These calculated values have been blurred a little, so none is exact

When carbon substituting for oxygen neighboring tungsten substituting for hafnium in monoclinic hafnium oxide is calculated with approximate HSE06 (remark: some electrons of C_O–W_Hf(-4) may be the host's own; C_O–W_Hf can rearrange into a lower defect), the pair binding energy (energy released on pairing) for (C_O-W_Hf)[−4] from C_O[−2] + W_Hf[−1] + e⁻ is -0.25 eV.